Rough figures, taken from calculations and perturbed at random

| compound | system | functional | remark | binding energy (positive if they attract) (Ge_Si(0) + v_Si(-1) → Ge_Si–v_Si(-1)) [eV] |
|---|---|---|---|---|
| 4H-SiC | Ge_{Si}–V_{Si} complex | approximate HSE06 | Ge_Si–v_Si can rearrange into a lower defect; v_Si can rearrange into a lower defect | 0.47 |